Machine-learning estimates, not calculations

Crystal  Case  Method  Pairing energy (positive means attraction) for neutral pair from neutral constituents [eV]
m-HfO2  (Br_O + C_O) complex  estimated HSE06  3.21